Estimates from a network trained on simulations.

I-42m Cu2HgGeS4(001) on Fm-3m Pd(111) was studied in ML-r2SCAN+rVV10 (remark: this method failed a lab check), where its separation work equals 1.8 J/m².

Within ML-DFT (r2SCAN), Mg2TiZn5C2 (P4/mbm) is found to have a plasma frequency ω_p of 3.7 eV.

Within an ML model of the study of a defect (r2SCAN+rVV10, against HSE06's band edges), an interstitial phosphorus atom in Bi4Cu3La3 (#220) (remark: further charges may be stable) is found to have a ΔH_f of the defect at E_F = E_VBM + E_g/2 in its most favorable growth limit of 2.9 eV.

Pb(001) on TiO2-ended BaTiO3(001) (cubic perovskite structure) was studied in ML-r2SCAN+rVV10 (remark: this method failed a lab check), where its ideal work of separation (W_sep) equals 0.6 J/m².

A neutral nitrogen monovacancy in AlBa3N3 (#63) (N-rich chemical potentials) was studied in ML-DFT (r2SCAN), where its formation energy E_f equals 1.7 eV.

Cs2TeS2O6 (#123) was studied in ML-r2SCAN+rVV10, where its ΔH_f equals -1.5 eV/atom.

RbPaP2Rh2F22 (#2) was studied in ML-r2SCAN+rVV10, where its predicted VBM–CBM gap equals 1.5 eV.

Within ML-r2SCAN+rVV10, the P2_13 RhSi(100)/C2/c Y2SiO5(10-1) interface (remark: this method failed a lab check) is found to have a separation work of 1.0 J/m².

Within an ML model of a dielectric-dependent hybrid + spin-orbit coupling, NaTa0.25Nb0.75O3/NaTa0.5Sb0.5O3 on Ba0.5Pb0.5TiO3(001) (remark: this method failed a lab check) is found to have a valence band offset of NaTa0.25Nb0.75O3 with respect to NaTa0.5Sb0.5O3 of 0.5 eV.

Within ML-r2SCAN+rVV10, TlSbPo2 (P63/mmc) is found to have a ΔH_f of -0.1 eV/atom.

Within ML-hybrid DFT (HSE06), LaKCs2Cl6 (#14) is found to have an ε_∞ of 2.5.

Pm-3m RuAl(110) deposited on Fdd2 Au2O3(100) was studied in ML-r2SCAN+rVV10 with HSE06 band edges (remark: this method failed a lab check), where its electron barrier height equals 1.1 eV.

MoRu (#123) was studied in ML-r2SCAN, quasi-harmonic to first order, where its mean linear thermal expansion coefficient at 300 K from r2SCAN equals 7 10⁻⁶/K.

Within ML-r2SCAN+rVV10 with HSE06 band edges, an Ir(100) contact to BiOCl monolayer (remark: this method failed a lab check) is found to have an electron barrier height of 0.0 eV.

Within ML-DFT (r2SCAN), the (110) surface of GaO3 (Imm2) is found to have a valence band maximum below the vacuum level of 6.8 eV.

Sc5Sb4Se (R-3m) was studied in ML-DFT (r2SCAN), where its modulus of rigidity equals 43 GPa.